Surrogate-model predictions

bcc Nb(110) with an orthorhombic V6Si5(011) overlayer
functional: ML-estimated r2SCAN+rVV10
work of separation: 4.1 J/m²

fcc Au(110) with a cubic YPt3(110) overlayer
functional: ML-estimated r2SCAN+rVV10
work of separation: 3.6 J/m²

hexagonal ScB2(0001) with a hexagonal Ti2AlC(0001) overlayer
functional: ML-estimated r2SCAN+rVV10
work of separation: 8.5 J/m²

Pnma Cr3C2(001) on Pnma Sb2Se3(100)
functional: ML-estimated r2SCAN+rVV10
remark: this method failed a lab check: work of separation
work of separation: 2.2 J/m²

rhombohedral Sb2Te3(0001) with a tetragonal ZrO2(001) overlayer
functional: ML-estimated r2SCAN+rVV10
work of separation: 0.3 J/m²

tetragonal Ba2ZrO4(001) with a cubic AgBr(100) overlayer
functional: ML-estimated r2SCAN+rVV10
work of separation: 0.9 J/m²

hexagonal WSe2(0001) with a cubic Mo3Ga(110) overlayer
functional: ML-estimated r2SCAN+rVV10
remark: this method failed a lab check: work of separation
work of separation: 1.2 J/m²

hexagonal MoSe2(0001) with a cubic BaNbO3(100) overlayer
functional: ML-estimated r2SCAN+rVV10
remark: this method failed a lab check: work of separation
work of separation: 1.1 J/m²

orthorhombic TlAgTe(100) with a hexagonal TaSi2(10-11) overlayer
functional: ML-estimated r2SCAN+rVV10
remark: this method failed a lab check: work of separation
work of separation: 1.1 J/m²

tetragonal Ba2ZrO4(001) with a CrB-type TaB(010) overlayer
functional: ML-estimated r2SCAN+rVV10
remark: this method failed a lab check: work of separation
work of separation: 1.3 J/m²

hexagonal Zr5Ge3(10-10) with a hexagonal Ru(0001) overlayer
functional: ML-estimated r2SCAN+rVV10
work of separation: 4.5 J/m²

Cd(0001)/LiF(110) (rock salt structure) interface
functional: ML-estimated r2SCAN+rVV10
remark: this method failed a lab check: a work of adhesion's change between two substrates
work of separation: 0.4 J/m²

β-YSF(0001) with a hexagonal Zr5Al3C(0001) overlayer
functional: ML-estimated r2SCAN+rVV10
remark: this method failed a lab check: work of separation
work of separation: 1.4 J/m²

tetragonal FePt(101) with an orthorhombic SrSn(001) overlayer
functional: ML-estimated r2SCAN+rVV10
work of separation: 2 J/m²

tetragonal Tb2O2Te(101) with a tetragonal FePt(100) overlayer
functional: ML-estimated r2SCAN+rVV10
remark: this method failed a lab check: work of separation
work of separation: 1.9 J/m²

tetragonal Hf2Si(101) with a C15 HfMo2(100) overlayer
functional: ML-estimated r2SCAN+rVV10
work of separation: 4.3 J/m²

Fm-3m Co(111) on C2/m Nb6C5(11-1)
functional: ML-estimated r2SCAN+rVV10
work of separation: 3.5 J/m²

hexagonal Re(0001) with a hexagonal PdTe(10-10) overlayer
functional: ML-estimated r2SCAN+rVV10
work of separation: 2.6 J/m²

Pm-3m TlCl(110) on F-43m AlP(100)
functional: ML-estimated r2SCAN+rVV10
work of separation: 0.9 J/m²

hexagonal NbAu2(10-10) with a rutile RuO2(110) overlayer
functional: ML-estimated r2SCAN+rVV10
work of separation: 4.3 J/m²

CsCl-type HoHg(100) with a cubic TbHg(111) overlayer
functional: ML-estimated r2SCAN+rVV10
work of separation: 2.5 J/m²

tetragonal MgSiAs2(100) with a hexagonal Mo2GaC(0001) overlayer
functional: ML-estimated r2SCAN+rVV10
remark: this method failed a lab check: work of separation
work of separation: 3.4 J/m²

I4/mmm Sr2ZnN2(001) on P42/nmc ZrO2(100)
functional: ML-estimated r2SCAN+rVV10
work of separation: 1 J/m²

cubic ZrN(100) with a hexagonal Zn(0001) overlayer
functional: ML-estimated r2SCAN+rVV10
work of separation: 1.7 J/m²

Cmce Ga(100) on P42/mnm TaO2(100)
functional: ML-estimated r2SCAN+rVV10
work of separation: 0.5 J/m²

orthorhombic BiInO3(100) with a cubic RuGe(100) overlayer
functional: ML-estimated r2SCAN+rVV10
work of separation: 1.2 J/m²

P63/mmc Zr(10-10) on P63mc ZnO(10-10)
functional: ML-estimated r2SCAN+rVV10
remark: this method failed a lab check: work of separation
work of separation: 3.5 J/m²

Ga(010)/SrMoO4(001) (scheelite structure) interface
functional: ML-estimated r2SCAN+rVV10
remark: this method failed a lab check: a work of adhesion's change between two substrates
work of separation: 0.3 J/m²

cubic LiCl(100) with a β-BaB2O4(11-20) overlayer
functional: ML-estimated r2SCAN+rVV10
work of separation: 0.5 J/m²

Im-3m Nb(110) on Cmm2 V2MoO8(010)
functional: ML-estimated r2SCAN+rVV10
remark: this method failed a lab check: work of separation
work of separation: 4 J/m²

Fm-3m La(100) on Cmcm HfGe2(010)
functional: ML-estimated r2SCAN+rVV10
work of separation: 3.1 J/m²

orthorhombic Si2N2O(110) with a tetragonal MoO2(100) overlayer
functional: ML-estimated r2SCAN+rVV10
remark: this method failed a lab check: work of separation
work of separation: 2.9 J/m²